Estimates from a network trained on simulations for materials that may not exist (not calculations)

Compound & Space group & Case & Functional & Remark & Result \\
\hline
C$_5$H$_{11}$Br$_2$O$_3$Sn & #2 & - & ML-HSE06 & - & estimated band gap 4.78 eV \\
LiCaOsSiO6 & P21 & - & ML-HSE06 & - & energy of formation -2.17 eV per atom \\
AgKSb$_2$As$_2$F$_{22}$ & #140 & - & ML-r²SCAN & - & estimated band gap 2.92 eV \\
Zn$_2$RuLa$_6$ & #38 & - & ML-r²SCAN & - & bulk modulus 37.8 GPa \\
BaWO4 & P21/c & F on O's site, in the growth that favours it most & ML-r²SCAN with HSE06 band edges & further charges may be stable & formation energy with Fermi level in mid gap -0.31 eV \\
MgGeN$_2$ & #33 & point defect V$_{N}$ & ML-DD-RSH-CAM & further charges may be stable & transition level above valence band (0/-1) 3.96 eV \\
GaN/amorphous Al$_{0.9}$Si$_{0.1}$O$_{0.94}$P$_{0.4}$ interface & - & - & ML-r²SCAN with hybrid band edges & a learned potential made the glass; this method failed a lab check & electron barrier 2.33 eV \\
Sn$_2$Cu$_5$Te$_7$ & #5 & neutral point defect V$_{Te}$, Te-rich regime & ML-r²SCAN & - & defect formation energy 1.46 eV \\
junction between Ba$_x$Sr$_{1-x}$HfO$_3$ (x = 0.5) and BaSn$_x$Ti$_{1-x}$O$_3$ (x = 0.25), (001) orientation, at the in-plane lattice constant of PbSnO$_3$ & - & - & an ML model of a dielectric-dependent hybrid+SOC & this method failed a lab check & electron barrier from the first layer into the second -2.08 eV \\
Sn$_3$Ir$_3$Ta$_2$Mg & #9 & point defect V$_{Ir}$ & ML-HSE06 & further charges may be stable & transition level above valence band (+1/0) 0.96 eV \\
amorphous lanthanum zirconium calcium oxynitride (Zr/(La+Zr+Ca) = 0.27, Ca/(La+Zr+Ca) = 0.13, N/(N+O) = 0.5) & - & - & ML-r²SCAN+rVV10 & a learned potential made the glass & Young's modulus 78 GPa \\
NdLi$_6$O$_5$Br & #4 & - & ML-r²SCAN+U & 4f levels left out & estimated band gap 3.81 eV \\
junction between PbHfO$_3$ and LaSc$_x$Lu$_{1-x}$O$_3$ (x = 0.75), (001) orientation, at the in-plane lattice constant of SrTiO$_3$ & - & - & an ML model of a dielectric-dependent hybrid+SOC & this method failed a lab check & hole barrier from the first layer into the second 0.44 eV \\
Ag3In on AlAs(001) & - & - & ML-r²SCAN with HSE06 band edges & this method failed a lab check & electron barrier 1.11 eV \\
CuPd(110) on BaF2(110) (fluorite structure) & - & - & ML-r²SCAN+rVV10 with HSE06 band edges & - & electron barrier 4.18 eV \\
Ba2BiInTe5 & Cmc21 & (010) surface & ML-r²SCAN+rVV10 & - & surface energy 0.46 J/m² \\